At the ML-r²SCAN+rVV10 level, amorphous B19.1Mg12Si4.8P4O60.2 (remark: a learned potential made the glass) shows a mass density (ρ) of 2.4 g/cm³.
According to ML-r2SCAN, amorphous Zr62W29Al9 (remark: a learned potential made the glass) has a mass density (ρ) of 9.1 g/cm³.
According to ML-r²SCAN+rVV10, amorphous indium-selenium-sulfur (25 at.% In, 48 at.% Se and 27 at.% S) (remark: a learned potential made the glass) has a mass density (ρ) of 4.6 g/cm³.
According to ML-r²SCAN+rVV10, amorphous Ta14.2Ti11.8Nb4.2O69.7 (remark: a learned potential made the glass) has a mass density (ρ) of 5.9 g/cm³.